Estimates for ideal, clean interfaces

With ML-estimated r2SCAN+rVV10, we obtain for fcc rhodium(111) on rhombohedral aluminum fluoride (10-14) (remark: this method failed a lab check: work of separation) an ideal work of separation (W_sep) of 0.52 J m-2.
Calculations on Ga(010) on LiYF4(112) (scheelite structure) with ML-estimated r2SCAN+rVV10 (remark: this method failed a lab check: a work of adhesion's change between two substrates) yield a separation work of 0.3 J m-2.